ML-r2SCAN, quasi-harmonic to first order predicts that Ti$_{5}$InBi$_{2}$ [I4/mcm] has a r2SCAN-calculated average linear thermal expansivity at T = 300 K of 11.0 ppm/°C. ML-r2SCAN+rVV10, quasi-harmonic to first order predicts that B6As [R-3m] has a r2SCAN-calculated average linear thermal expansivity at T = 300 K of 3.1 ppm/°C. ML-r2SCAN gives layered perovskite Pr$_{2}$Ti$_{2}$O$_{7}$ an average linear thermal expansion coefficient at 300 K of 9.4 ppm/°C. ML-r2SCAN+rVV10, quasi-harmonic to first order gives Ba2MgAsP [Cmc21] a r2SCAN-calculated average linear thermal expansivity at T = 300 K of 12.6 ppm/°C. ML-r2SCAN, quasi-harmonic to first order gives Mo7C2 [Pmmn] a r2SCAN-calculated average linear thermal expansivity at T = 300 K of 5.5 ppm/°C. ML-r2SCAN gives Pb$_{2}$MgWO$_{6}$ [Pa$\bar{3}$] an average linear thermal expansion coefficient at 300 K of 12.5 ppm/°C. ML-r2SCAN, quasi-harmonic to first order predicts that ScB$_{2}$ [I4$_{1}$/amd] has a r2SCAN-calculated average linear thermal expansivity at T = 300 K of 6.1 ppm/°C. ML-r2SCAN, quasi-harmonic to first order predicts that Ba$_{3}$Ga$_{2}$Si$_{3}$ [Cmcm] has a r2SCAN-calculated average linear thermal expansivity at T = 300 K of 16.3 ppm/°C. ML-r2SCAN, quasi-harmonic to first order gives Mg$_{2}$ZnAs$_{2}$ [Ibam] a r2SCAN-calculated average linear thermal expansivity at T = 300 K of 16.3 ppm/°C. ML-r2SCAN, quasi-harmonic to first order gives AsP2 [C2/m] a r2SCAN-calculated average linear thermal expansivity at T = 300 K of 12.0 ppm/°C. ML-r2SCAN, quasi-harmonic to first order gives RbOBi [Pnma] a r2SCAN-calculated average linear thermal expansivity at T = 300 K of 25.3 ppm/°C. ML-r2SCAN, quasi-harmonic to first order gives HgZnSnO$_{4}$ [P4$_{1}$22] a r2SCAN-calculated average linear thermal expansivity at T = 300 K of 7.2 ppm/°C.